Machine-learning estimates, not calculations

Compound  Theory  Remark  Work per unit area to separate the interface into two free surfaces [J m-2]
6H SiC(0001)B on P-3m1 CaO2H2(0001)  estimated r2SCAN+rVV10  -  1.14
Fm-3m Co2FeAl(111) on R-3m Sr2NBr(0001)  estimated r2SCAN+rVV10  this method failed a lab check: work of separation  0.54
Au(100) [Fm3̄m]/TiIr₃(110) [Pm3̄m] interface  estimated r2SCAN+rVV10  -  3.64
CuSe₂(010) [Pnnm]/Mo₃B₂(100) [P4/mbm] interface  estimated r2SCAN+rVV10  -  3.5